Machine-learning estimates, not calculations

When As on Hf's site next to Si on Hf's site in HfZrO4 (Pc) (an ordered alloy) is calculated with ML-HSE06 (remark: shallow levels aren't counted), the transition level above valence band (-1/-3) is 4.76 eV. We ran estimated HSE06 on a defect pair of a silicon-for-hafnium substitution and oxygen on the hafnium site in m-HfO2 (remark: shallow levels aren't counted) and found that its transition level above valence band (-4/-5) is 5.24 eV. When a defect pair of nickel at an interstitial site and a tellurium-for-oxygen substitution in α-Al2O3 (R-3c) is calculated with ML-predicted HSE06 (remark: shallow levels aren't counted), the transition level above valence band (+4/+3) is 0.89 eV. We ran ML-predicted HSE06 on a defect pair of a sulfur-for-nitrogen substitution and a carbon-for-silicon substitution in beta-N4Si3 (P6_3/m) (remark: shallow levels aren't counted) and found that its transition level above valence band (+1/0) is 3.13 eV. We ran ML-predicted HSE06 on a defect pair of potassium at an interstitial site and a molybdenum-for-gallium substitution in beta-Ga2O3 (C2/m) (remark: shallow levels aren't counted) and found that its transition level above valence band (+3/+2) is 1.69 eV. We ran surrogate HSE06 on a defect pair of an oxygen-for-fluorine substitution and a magnesium-for-calcium substitution in alpha-CaF2 (remark: shallow levels aren't counted) and found that its transition level above valence band (+1/0) is 2.32 eV. When a defect pair of the carbon self-interstitial and substitutional lutetium in cubic diamond (C) is calculated with ML-HSE06 (remark: shallow levels aren't counted), the transition level above valence band (+3/+2) is 0.51 eV. When Na on Al's site next to Nb on Al's site in zinc-blende AlAs (F-43m) is calculated with ML-predicted HSE06 (remark: shallow levels aren't counted), the transition level above valence band (-1/-2) is 1.82 eV. We ran ML-HSE06 on a defect pair of an oxygen vacancy and a germanium-for-magnesium substitution in periclase (MgO) (remark: shallow levels aren't counted) and found that its transition level above valence band (0/-2) is 5.66 eV. We ran estimated HSE06 on a defect pair of chromium at an interstitial site and a silver-for-zinc substitution in cubic SeZn (remark: shallow levels aren't counted) and found that its transition level above valence band (0/-1) is 2.11 eV. We ran surrogate HSE06 on As on O's site next to interstitial Ni in anatase TiO2 (I41/amd) (remark: shallow levels aren't counted) and found that its transition level above valence band (+8/+7) is 0.85 eV. We ran ML-HSE06 on a defect pair of a titanium-for-aluminum substitution and an arsenic-for-nitrogen substitution in w-AlN (remark: shallow levels aren't counted) and found that its transition level above valence band (+3/+2) is 0.22 eV.